Q: What does ML-r²SCAN with HSE06 band edges give for Mo on Ga's site in In3GaP4 [P-43m] (remark: further charges may be stable)?
A: The acceptor ionization energy (0/1−) is 1.51 eV.

Task: estimate the ML-r2SCAN meta-GGA result for a Rh/GaP(100) Schottky junction.
Answer: interfacial energy γ -0.76 J m⁻²

Q: What does ML-r2SCAN meta-GGA give for ordered Hf₀.₅Zr₀.₂₅Ti₀.₂₅O₂ [Pmn2₁]?
A: The mean κ_lat at 300 K with no phonon–isotope scattering (r2SCAN phonon BTE) is 5.1 W m-1 K-1.

Task: estimate the ML-r²SCAN with HSE06 band edges result for N substituting for O in zinc(II) carbonate (ZnCO₃) [R3̄c] (remark: further charges may be stable).
Answer: charge-state transition level (1+/0) referenced to the VBM 0.41 eV